Machine-learning estimates for known or invented materials (not first-principles results):

cubic LiI(100)/tetragonal Ba₃SiO₅(112) stack; ML-r2SCAN+rVV10 with HSE06 band edges; valence band offset ΔEv (positive if lower in Ba₃SiO₅) -1.14 eV
tetragonal HfSiO₄(110)/monoclinic BaBiO₃(010) stack, coincidence cell 3; ML-r2SCAN+rVV10 with HSE06 band edges; valence band offset ΔEv (positive if lower in BaBiO₃) -2.57 eV